Machine-learning estimates

ML-r²SCAN+rVV10 run on P21/c As2Se3(010) on P21/m ZrS3(001) (remark: this method failed a lab check) finished: work of interfacial separation = 0.25 J m-2
ML-r²SCAN with hybrid band edges run on a-Tb0.9Ti0.1O1.55/GaN (remark: a learned potential made the glass; this method failed a lab check; 4f levels left out) finished: conduction band offset (barrier for electrons) = 1.45 eV
ML-r²SCAN+rVV10 run on Tl (0001)/S-terminated Ti2SC (0001) (211 MAX structure) stack (remark: this method failed a lab check) finished: work of separation (WoS) = 1.13 J m-2
ML-r²SCAN+rVV10 run on CuZn (110)/Sc2O3 (110) (bixbyite structure) stack (remark: this method failed a lab check) finished: work of separation (WoS) = 0.96 J m-2
ML-r2SCAN meta-GGA run on PtGe/β-Ga2O3 (100) contact finished: γ_int = 1.62 J m-2
ML-r²SCAN+U run on NaCrW2O8 (C2/c) finished: formation energy per atom = -2.28 eV/atom
ML-r²SCAN+rVV10 run on Ir2AsO5 (Pnma, #62) finished: plasma energy = 2.06 eV
ML-r²SCAN+rVV10 run on Fr2TiBr6 (Fm-3m, #225), (110)-oriented surface, from the bulk band edges finished: ionisation energy = 6.68 eV